Surrogate-model predictions

Pm-3m HoTl(100) on Pa-3 FeS2(100)
functional: ML-predicted r²SCAN+rVV10
remark: this method failed a lab check: work of separation
interfacial work of separation: 3.54 J/m^2

KSmS2 (0001) (R-3m)/SrCaSi (001) (Pnma) interface
functional: ML-predicted r²SCAN+rVV10
interfacial work of separation: 0.61 J/m^2

Tm (10-10) (P6_3/mmc)/Ba4Sb2O (001) (I4/mmm) interface
functional: ML-predicted r²SCAN+rVV10
remark: this method failed a lab check: work of separation
interfacial work of separation: 1.1 J/m^2

Al (110) (Fm-3m)/PbBi2S4 (001) (Pnma) interface
functional: ML-predicted r²SCAN+rVV10
remark: this method failed a lab check: work of separation
interfacial work of separation: 1.11 J/m^2

YPt2 (100) (Fd-3m)/Ir (110) (Fm-3m) interface
functional: ML-predicted r²SCAN+rVV10
interfacial work of separation: 4.5 J/m^2

Ce(111) on Ca-ended CaSnO3(010) (orthorhombic perovskite structure)
functional: ML-predicted r²SCAN+rVV10
remark: this method failed a lab check: a work of adhesion's change between two substrates
interfacial work of separation: 1.6 J/m^2

VB2 (10-11) (P6/mmm)/Rb2O (111) (Fm-3m) interface
functional: ML-predicted r²SCAN+rVV10
remark: this method failed a lab check: work of separation
interfacial work of separation: 0.63 J/m^2

P213 PtAl(110) on Im-3m Li(110)
functional: ML-predicted r²SCAN+rVV10
interfacial work of separation: 2.68 J/m^2

Nb2B3 (010) (Cmcm)/SnSe (111) (Cmcm) interface
functional: ML-predicted r²SCAN+rVV10
remark: this method failed a lab check: work of separation
interfacial work of separation: 2.68 J/m^2

Ho (10-10) (P6_3/mmc)/Ba2ZnSb2 (110) (Ibam) interface
functional: ML-predicted r²SCAN+rVV10
remark: this method failed a lab check: work of separation
interfacial work of separation: 1.19 J/m^2

I4/mmm In(101) on Pm-3m SmRh(100)
functional: ML-predicted r²SCAN+rVV10
interfacial work of separation: 2.96 J/m^2

LaNi2 (111) (Fd-3m)/Mo (110) (Im-3m) interface
functional: ML-predicted r²SCAN+rVV10
interfacial work of separation: 2.98 J/m^2